MgAuAl4 (space group Cmcm) / ML-DFT-r2SCAN / universal anisotropy index: 1.0
RbTl2Ag3W2O6F6 (space group R-3) / ML-DFT-r2SCAN / universal anisotropy index: 1.3
antiperovskite La3AlC / ML-DFT-r2SCAN / universal anisotropy index: 0.04
Ti8RhCu3 (space group P4/mmm) / ML-DFT-r2SCAN / universal anisotropy index: 0.8
Mn10Ge3Si3 (space group P-62m) / ML-DFT-r2SCAN / universal anisotropy index: 0.4
Pb4Pt5Ga (space group P4/mmm) / ML-DFT-r2SCAN / universal anisotropy index: 1.4
LaCuFe2Ga2 (space group P3m1) / ML-DFT-r2SCAN / universal anisotropy index: 0.7
Sc4O (space group Pmmm) / ML-DFT-r2SCAN / universal anisotropy index: 0.8